Estimates, from a fitted model

ML-estimated thermal conductivity [W m⁻¹ K⁻¹]
Li2ErGdF8 is 3.5
Ca2.93Fe0.07Al2Si3O12H0.28 is 5.9
Sr(HO)2 is 8
Ga2Fe is 3.2
Zr0.8Ti0.2CoSb is 12
trichlorine nitride (NCl3) is 1.6
K4SnCl6 is 0.69
LiIn2RbSe4 is 1.3
PdPtSb is 11
Sn0.75Cr1.25CuS4 is 1.3
NbS3.95Cu3Se0.05 is 3.9
CaNi(CO3)2 is 4.9
Ho1.98Ni0.02S3 is 1.7
Ta2PtS6 is 15
InAgSeO is 1.1
CsY2SbS5 is 1.0